Machine-learning estimates, not calculations

{"formula": "zinc-blende SiGe", "case": "single Be atom replacing Si immediately neighbouring the Si monovacancy, an ordered alloy", "xc": "estimated HSE06", "pair binding energy (Be_Si(-2) + v_Si(0) → Be_Si–v_Si(-2)) [eV]": 0.15}
{"formula": "h-BN", "sg": "P63/mmc", "case": "Sc_B-Sn_B complex", "xc": "ML-HSE06", "binding energy of the neutral pair [eV]": 0.53}
{"formula": "α-Al2O3", "case": "complex of Li at an Al site and a Li atom at an interstitial site", "xc": "estimated HSE06", "binding energy of the complex formed via Li_Al(-2) + Li_i(+1) → Li_Al–Li_i(-1) [eV]": 1.53}
{"formula": "wurtzite ZnO", "case": "oxygen vacancy next to interstitial chromium", "xc": "ML-estimated HSE06", "Fermi-level-dependent binding energy at the valence band's top [eV]": -1.98}
{"formula": "ceria (CeO2)", "sg": "Fm-3m", "case": "B on Ce's site next to Si on Ce's site", "xc": "ML-HSE06", "binding energy of the pair in charge state -1 [eV]": 0.57}
{"formula": "4H-SiC", "sg": "P63mc", "case": "nearest-neighbour pair of one Co atom in an interstitial position and the Fe-on-Si substitution", "xc": "estimated HSE06", "binding energy for all-neutral constituents [eV]": 2.58}
{"formula": "Hf0.5Zr0.5O2 in hafnia's polar orthorhombic form, with Hf and Zr in alternate (001) planes", "case": "interstitial Mn beside a F interstitial", "xc": "ML-predicted HSE06", "fixed-charge binding energy (q = +3) [eV]": 1.01}
{"formula": "monoclinic HfO2", "sg": "P21/c", "case": "nearest-neighbour pair of K at an interstitial site and Ni on the Hf sublattice", "xc": "surrogate HSE06", "binding energy for E_F pinned at the conduction band's bottom [eV]": 1.35}
{"formula": "wurtzite GaN", "case": "O_N substitutional defect directly beside Y on the Ga sublattice", "xc": "ML-HSE06", "binding energy evaluated at the conduction band's bottom [eV]": 0.45}
{"formula": "wurtzite AlN", "case": "nearest-neighbor pair of Zn in place of one Al atom and Si replacing an Al atom", "xc": "ML-estimated HSE06", "binding energy (positive if they attract) (between neutral defects) [eV]": 5.34}
{"formula": "sinoite (Si2N2O)", "case": "nearest-neighbour pair of C on the N sublattice and the Ta_Si substitutional defect", "xc": "ML-HSE06", "binding energy (positive if they attract) (Fermi level at the conduction band's bottom) [eV]": -0.7}
{"formula": "bixbyite In2O3", "sg": "Ia-3", "case": "nearest-neighbour pair of the W-on-In substitution and interstitial Li", "xc": "ML-estimated HSE06", "binding energy (positive if they attract) (between neutral defects) [eV]": -0.61}